Machine-learning estimates for known or invented materials (not calculations):

According to ML-r²SCAN shifted to the HSE06 gap, KLa(NH2)4 in C2/c has a direct optical absorption coefficient α at λ = 589 nm of 0.0 per μm.